| Formula | Symmetry | Case | Functional | Remark | Result |
|---|---|---|---|---|---|
| (110) Mg$_2$Ag$_5$Sn surface | Pbam | - | ML-DFT (r2SCAN) | - | E$_{surf}$ 0.82 J/m² |
| H$_2$In$_2$Se$_3$S | C2 | v$_{\mathrm{S}}$ | ML-r2SCAN+rVV10 with HSE06 band edges | further charges may be stable | charge-state transition level (0/−1) referenced to the VBM 2.00 eV |
| Ba$_2$MgGa$_2$P$_4$ | C2/m | Ge$_{\mathrm{Ga}}$, under the most favorable growth conditions for the defect | ML-r2SCAN with HSE06 band edges | further charges may be stable | defect formation energy with E$_F$ halfway between the VBM and CBM 0.37 eV |
| La$_6$MoO$_{12}$ | R$\bar{3}$ | - | ML-DFT (r2SCAN) | - | ε$_s$ 32.3 |